# Estimates from a network trained on simulations for real and hypothetical materials

When CaF$_2$(110) covered by Ni$_3$S$_2$(10$\bar{1}$1) is calculated with ML-r²SCAN+rVV10 with HSE06 band edges (remark: this method failed a lab check), the electron barrier is 4.15 eV. We ran ML-r²SCAN+rVV10 with HSE06 band edges on Pnma SrRuO3(010) on Cm InAl3N4(010) [wurtzite (11-20)] (remark: this method failed a lab check) and found that its electron barrier is 2.12 eV.